Estimated by a model fitted to DFT

Within ML-estimated r2SCAN+rVV10, La(111) on Mo2C(110) (ζ-Fe2N structure) (remark: this method has passed no lab check, and failed one on pairs that react) is found to have a work of separation of 3.34 J m-2.

F-43m InSb(111)A on R-3m B6O(0001) was studied in ML-estimated r2SCAN+rVV10, where its work of separation equals 1.94 J m-2.

P-3m1 TiTe2(0001) on Cmce BaB2Se6(001) was studied in ML-estimated r2SCAN+rVV10 (remark: this method failed a lab check: work of separation), where its work of separation equals 0.25 J m-2.

Within ML-estimated r2SCAN+rVV10, P6/mmm CoSn(0001) on Pm-3m YB6(111) is found to have a work of separation of 2.73 J m-2.

Tl2PtCl6(110) on MgBr2(0001) was studied in ML-estimated r2SCAN+rVV10, where its work of separation equals 0.15 J m-2.

Within ML-estimated r2SCAN+rVV10, B(10-11) on hexagonal CdSe(10-10) is found to have a work of separation of 1.91 J m-2.

Within ML-estimated r2SCAN+rVV10, In(101) on C(111) (diamond structure) (remark: this method failed its lab check) is found to have a work of separation of 0.55 J m-2.

Pm-3m CsAu(100) on R-3m KLaS2(10-14) was studied in ML-estimated r2SCAN+rVV10, where its work of separation equals 0.4 J m-2.

P6/mmm ThNi2(0001) on Pnma Sr3GeO(100) was studied in ML-estimated r2SCAN+rVV10 (remark: this method failed a lab check: work of separation), where its work of separation equals 1.83 J m-2.

Within ML-estimated r2SCAN+rVV10, Au(100) on Cu(111) is found to have a work of separation of 2.97 J m-2.

Within ML-estimated r2SCAN+rVV10, CrB4(101) on Cu3NbSe4(110) (remark: this method failed a lab check: work of separation) is found to have a work of separation of 1.18 J m-2.

Within ML-estimated r2SCAN+rVV10, YSi(111) on KLaS2(0001) (remark: this method failed a lab check: work of separation) is found to have a work of separation of 0.24 J m-2.

Co2MnSn(100) on Ta2AlC(0001) was studied in ML-estimated r2SCAN+rVV10, where its work of separation equals 5.19 J m-2.

Within ML-estimated r2SCAN+rVV10, Nb3Sn(110) on Y3Ge5(010) is found to have a work of separation of 3.4 J m-2.

Within ML-estimated r2SCAN+rVV10, PtGe2(110) on HfTe2(0001) is found to have a work of separation of 0.36 J m-2.

ThCu2P2(0001) on Li2S(111) was studied in ML-estimated r2SCAN+rVV10, where its work of separation equals 1.08 J m-2.